The numbers that follow are not calculations or measurements: all are machine-learned estimates of what the specified method would give. Some random noise has been added.

In this work, the binding energy Eb (> 0 is attractive) for neutral defects for Cr(i)-Cl(Sb) in GaSb (gallium antimonide) at the surrogate HSE06 level is 1.2 eV.
Surrogate HSE06 binding energy (neutral defects, > 0 is attractive) for B on In's site next to interstitial Au in zinc-blende InP (F-43m): about 1.1 eV.
For the interfacial segregation energy for an interstitial vanadium atom located at the Si (001)/Re2P boundary (remark: an idealized interface), the surrogate r2SCAN value is -2.0 eV.
The surrogate HSE06 result for the total vacancy-dopant binding energy of the dopant-decorated vacancy Sb2Se2V in diamond cubic silicon (remark: all defects neutral) is 8.9 eV.
Entry for an added Cu atom on top of the layer and one N atom in place of a host S atom side by side in single-layer WS2: surrogate HSE06 complex binding energy (sum of the two neutral formation energies minus that of the neutral pair) = about 2.60 eV.
The short answer is that the surrogate r2SCAN+rVV10 relaxed adhesion energy (work per area to split the interface, minimized over which surface keeps the impurity) for Cu (111) on FeSi-structured RhSi (001) with Zr at a dose of 1.3e15 cm^-2 between them (remark: this method has passed no lab check, and failed one on pairs that react) is about 3.7 J/m².
With the surrogate HSE06 functional, the pair dissociation energy (energy needed to split the neutral pair into isolated neutral defects) for a defect pair in single-layer MoSe2 with O at a site normally held by Se next to the V_Se defect works out to about 0.6 eV.
The entry for a complex of the Zn interstitial and a Sb dopant on a N site in β-N4Si3 records the surrogate HSE06 pair binding energy for neutral defects (positive means attraction) as 0.14 eV.
We consider the Ti_i defect sitting between the Ti film and the Si (001) surface (remark: an idealized interface), for which the surrogate r2SCAN bulk-to-interface transfer energy (dopant energy at the best interface site minus that in the semiconductor) is -2.0 eV.
The pairing energy (isolated defects minus complex) for neutral defects obtained with surrogate HSE06 for a substitutional nickel impurity neighboring a substitutional nitrogen impurity in diamond cubic Si (Fd3̄m, no. 227) is 2.3 eV.
We consider a substitutional S atom at the boundary between Ge (110) and a film of Mo3Si (A15) (remark: an idealized interface), for which the surrogate r2SCAN segregation energy (minimum dopant energy over interface sites minus its energy within the semiconductor) is -3.1 eV.
For monoclinic tungsten trioxide-structured WO3 (001) coated with CuAu (101), with an amount of Si equivalent to 2/3 ML at the boundary (remark: this method failed a lab check: a work of adhesion's change between two substrates), surrogate r2SCAN+rVV10 gives the work of separation (relaxed, with the impurity staying on whichever surface gives the lower energy) as 1.1 J/m².
System: the Pt interstitial held at a cluster of one Sb substituted next to a vacancy in diamond-cubic Ge (Fd-3m) (remark: all defects neutral); functional: surrogate HSE06; binding energy of the added interstitial: 3.9 eV.
Turning to interstitial vanadium next to interstitial Zr in diamond-cubic Ge (Fd-3m), the surrogate HSE06 binding energy for neutral pair from neutral constituents (positive if bound) amounts to about 1.6 eV.
The Eb for neutral pair from neutral constituents (energy released on pairing) that surrogate HSE06 assigns to the Hf_Si–V_Si complex in zincblende Si0.5Ge0.5 (modeled as an ordered alloy) is about 2.7 eV.
Surrogate HSE06 | the dopant-decorated vacancy In2SV in Si (remark: all defects neutral) | cumulative binding energy | 6.1 eV
The surrogate HSE06 result for the complex binding energy (energy released on pairing) for neutral pair from neutral constituents of a substitutional P atom paired with interstitial vanadium in Ge is 0.8 eV.
